Estimates for ideal, clean interfaces

Fe(110)/wurtzite CuI(10-10) junction
functional: surrogate r2SCAN+rVV10
remark: this method failed a lab check: work of separation
work of separation: 1.66 J/m2